Mn₂Ag₄Pd₄Au₅ (I4̄m2), Mn/Ag site exchange, charge: 0 by ML-DFT (r2SCAN) → site-exchange energy for two neighboring atoms 0.0 eV
ZrTi₂PtO₈ (P2₁/c) by ML-DFT (r2SCAN) → clamped-ion permittivity ε∞ computed with the r2SCAN functional 6.9
GaAs₀.₀₆₂₅Sb₀.₉₃₇₅–InP heterointerface, pseudomorphic on GaSb(110) by ML-HSE06 + spin-orbit coupling (remark: this method failed a lab check) → valence band offset (GaAs₀.₀₆₂₅Sb₀.₉₃₇₅ relative to InP) 0.8 eV
NbPt₂ contact to β-Ga₂O₃(001) by ML-DFT (r2SCAN) → interfacial energy γ 1.5 J/m^2
Cd₆O₆TeBr₄ (I4/mmm) by ML-hybrid DFT (HSE06) → predicted bandgap energy 2.3 eV
Sc₃Pd₄Al (Cm) by ML-DFT (r2SCAN) → Drude plasma energy ħΩ_p 3.7 eV
CdV₂O₆ (cadmium metavanadate) (C2/m) by ML-r2SCAN+U and HSE06 → static k value 15
a-Ga₀.₆₂Al₀.₃₁Mg₀.₀₇Ox by ML-hybrid DFT (HSE06) (remark: a learned potential made the glass) → predicted band gap (tail states included) 4.4 eV
ZrAg3 (Pmmn), (001) surface by ML-DFT (r2SCAN) → electron work function 4.2 eV
Zn0.375Cd0.625S/Ge on ZnS0.75Te0.25(001) by ML-HSE06 + spin-orbit coupling (remark: this method failed a lab check) → valence band offset (Zn₀.₃₇₅Cd₀.₆₂₅S relative to Ge) -2.0 eV
NbSi₂ (niobium disilicide) (I4₁/amd), (106) surface plane by ML-DFT (r2SCAN) → surface energy per unit area 2.0 J/m^2
Ag₂CdSiTeSe₃ (Cm), interstitial F atom by an ML model of the study of a defect (r2SCAN+rVV10, against HSE06's band edges) (remark: further charges may be stable) → defect formation enthalpy at mid-gap EF under the growth conditions most favourable to the defect 1.0 eV
K2Ga2Se3 (I4/mmm) by ML-r2SCAN+rVV10 → ΔEf -1.0 eV atom⁻¹
GaGeTe(0001) contacted by Pd(100) by ML-r2SCAN+rVV10 with HSE06 band edges (remark: this method failed a lab check) → electron Schottky barrier 0.6 eV
TiSn₂O₆ (P4₂/mnm) by ML-G0W0 with spin-orbit coupling → predicted bandgap energy 3.9 eV
SrMgVF₆ (P3̄1c), T = 300 K by ML-r2SCAN+U → lattice thermal conductivity without isotope scattering 4 W/m-K
Al6Co3Sn3GeO20 (P1) by ML-hybrid DFT (HSE06) → predicted bandgap energy 3.5 eV
Zn₆Cd₃SiP₁₆ (Pbca) by ML-r2SCAN+rVV10 → G 43 GPa
K₃Ti₄(PN₂)₈ (P3̄m1) by ML-DFT (r2SCAN) → ΔEf -1.0 eV atom⁻¹
In₃Ga₃Sn (P6₃/m) by ML-DFT (r2SCAN) → Drude plasma energy ħΩ_p 7.9 eV
NaHf₂Ta₄Bi₂ (I4/mmm), (001) surface plane by ML-DFT (r2SCAN) → electron work function 2.1 eV
Ba4Sr13Pd2Pt3Au (Pmm2) by ML-DFT (r2SCAN) → ΔEf -0.5 eV atom⁻¹
Ti(101̄1) on top of ZrSe₃(001) by ML-r2SCAN+rVV10 (remark: this method failed a lab check) → separation work 3.3 J/m^2
Ba₂US₂(PS₄)₂ (P1̄), (011) surface plane, from the bulk band edges by ML-DFT (r2SCAN) → E_vac − E_VBM 5.8 eV